Surrogate-model predictions

Task: estimate the estimated r2SCAN+rVV10 result for Mg (10-10) (P63/mmc) deposited on HfN (100) (Fm-3m).
Answer: work of separation 1.52 J/m²

Q: What does estimated r2SCAN+rVV10 give for MoGe2 (101) (Pnma) deposited on RbBr (100) (Fm-3m) (remark: this method failed a lab check: work of separation)?
A: The work of separation is 0.51 J/m².

Q: What does estimated r2SCAN+rVV10 give for NbIr3 (100) (Pm-3m) deposited on Ba2PbO4 (001) (I4/mmm) (remark: this method failed a lab check: work of separation)?
A: The work of separation is 2.28 J/m².

Task: estimate the estimated r2SCAN+rVV10 result for C (0001) (P63/mmc) deposited on CaWO4 (001) (I41/a) (remark: this method failed a lab check: work of separation).
Answer: work of separation 0.31 J/m²

Q: What does estimated r2SCAN+rVV10 give for P4132 Ta3Al2C(110) on P-4m2 AlInAs2(100) [zincblende (110)] (remark: this method failed a lab check: work of separation)?
A: The work of separation is 2.2 J/m².

Task: estimate the estimated r2SCAN+rVV10 result for P4/nmm InBi(001) on I41md NbAs(001).
Answer: work of separation 1.96 J/m²

Task: estimate the estimated r2SCAN+rVV10 result for Ti5Si3 (10-10) (P63/mcm) deposited on BaBiO3 (010) (C2/m) (remark: this method failed a lab check: work of separation).
Answer: work of separation 4.3 J/m²

Task: estimate the estimated r2SCAN+rVV10 result for LuRh2 (100) (Fd-3m) deposited on PrCd (100) (Pm-3m).
Answer: work of separation 3.75 J/m²

Q: What does estimated r2SCAN+rVV10 give for W2C (010) (Pbcn) deposited on Nb2GaC (0001) (P63/mmc)?
A: The work of separation is 5.37 J/m².

Q: What does estimated r2SCAN+rVV10 give for Fm-3m Ir(110) on P-3m1 CaMg2Bi2(0001) (remark: this method failed a lab check: work of separation)?
A: The work of separation is 2.81 J/m².

Q: What does estimated r2SCAN+rVV10 give for FeSn (0001) (P6/mmm) deposited on PbTe (111) (Fm-3m) (remark: this method failed a lab check: work of separation)?
A: The work of separation is 0.7 J/m².

Task: estimate the estimated r2SCAN+rVV10 result for Sn (100) (I41/amd) deposited on SmRh (111) (Pm-3m).
Answer: work of separation 2.51 J/m²

Task: estimate the estimated r2SCAN+rVV10 result for NiSb (10-10) (P63/mmc) deposited on CaMg2As2 (0001) (P-3m1) (remark: this method failed a lab check: work of separation).
Answer: work of separation 0.85 J/m²

Task: estimate the estimated r2SCAN+rVV10 result for Ba(110) on TiC(001) (rock salt structure) (remark: this method has passed no lab check, and failed one on pairs that react).
Answer: work of separation 1.38 J/m²

Q: What does estimated r2SCAN+rVV10 give for Hf3Te2 (001) (I4/mmm) deposited on InPO4 (011) (Cmcm) (remark: this method failed a lab check: work of separation)?
A: The work of separation is 0.43 J/m².

Task: estimate the estimated r2SCAN+rVV10 result for SrNbO3 (010) (Pnma) deposited on SrGa4 (112) (I4/mmm).
Answer: work of separation 1.46 J/m²